# Machine-learning estimates for materials that may not exist (not first-principles results)

Calculations on Tc2B2O5 [P-1] (at 300 kelvin) with ML-r²SCAN+U yield an isotopically pure lattice thermal conductivity of 15.1 W/(m K).

Calculations on LaAcO2(O2) [P21/m] with ML-r²SCAN0 (remark: without LO-TO splitting) yield a top optical phonon of 883 cm-1.

Calculations on the (0001) surface of niobium gold tin boride (Nb4AuSnB2) [P-6m2] with ML-r2SCAN yield a surface energy of 1.78 J/m2.

Calculations on Cu(001) on a LaGaO3(120) substrate with ML-r²SCAN+rVV10 (remark: this method failed a lab check) yield a work of separation of 1.22 J/m².

With ML-r2SCAN, we obtain for chromium ruthenium carbide (Cr3RuC) [R3m] an estimated band gap of 0.00 eV.

With ML-r2SCAN, we obtain for cesium praseodymium molybdenum oxide (CsPrMo2O8) [Pccm] (remark: 4f levels left out) an estimated band gap of 4.15 eV.

With ML-r²SCAN+rVV10, we obtain for Rh(111) on a NaCl(110) substrate (remark: this method failed a lab check) a work of separation of 0.67 J/m².

With ML-r²SCAN+rVV10 with HSE06 band edges, we obtain for an InVO4(011) (Cmcm)/PbSe(100) (Fm-3m) heterostructure a valence offset (film less substrate) of -3.59 eV.

Calculations on non-crystalline GeSiSbTe (atomic ratio Ge:Si:Sb:Te = 25:6:23:46) with an ML model of a learned potential yield a density of 5.45 g/cm³.

With ML-r2SCAN, we obtain for the (112) surface of LiGdBr4 [I41/a] (from the bulk band edges) an ionization energy of 7.56 eV.

Calculations on the (210) surface of K9Rb6Sb5S15 [P213] (from the bulk band edges) with ML-HSE06 yield an ionization energy of 4.59 eV.

Calculations on CdZn3(CN2)4 [C222] with ML-r²SCAN+rVV10 yield a shear modulus of 18.4 GPa.

With ML-r²SCAN with HSE06 band edges, we obtain for Ti5Sn3 on GaN(10-10) (remark: this method failed a lab check) an electron barrier of 0.59 eV.

With ML-r²SCAN+U, we obtain for lanthanum aluminum molybdenum oxide (La3Al6Mo13O34) [P1] a mean electron mass of 14.5 m_e.

Calculations on the Ga0.6875Al0.3125N/Zn0.625Mg0.375O interface (substrate: GaN(0001)) with ML-HSE06+SOC (remark: this method failed a lab check) yield an electron barrier from the first layer into the second of -0.22 eV.

Calculations on amorphous Ge0.8Si0.2O1.22N0.52 on SiGe3 with ML-r²SCAN with hybrid band edges (remark: a learned potential made the glass; this method failed a lab check) yield an electron barrier of 1.21 eV.

With ML-r2SCAN, we obtain for LiGeTaO5 [C2/c] (remark: without LO-TO splitting) a top optical phonon of 955 cm-1.

Calculations on tantalum oxide nitride [P1] with ML-r2SCAN yield a mean electron mass of 0.96 m_e.

With ML-HSE06, we obtain for cesium potassium rubidium fluoride (Cs15K2RbF18) [P-1] an electronic permittivity of 2.15.

Calculations on molybdenum niobium selenide (MoNb5Se8) [Pm] with ML-r2SCAN yield a shear modulus of 51 GPa.

With ML-BEEF-vdW, on RPBE's structures, we obtain for the (321) surface of MnZn10Au6 [Pm-3n] an adsorption energy of H by BEEF-vdW of 0.11 eV.

With ML-r²SCAN+rVV10, we obtain for 1L-MoS2/Cr(110) a unrelaxed work of separation of 2.08 J/m².

Calculations on a TiAl3 contact on AlGaN2(10-10) with ML-r²SCAN with HSE06 band edges (remark: this method failed a lab check) yield an electron barrier of 1.39 eV.

With ML-r2SCAN, we obtain for the (01-3) surface of Ni5Ge4Te2Pd3 [P-1] a work function of 4.72 eV.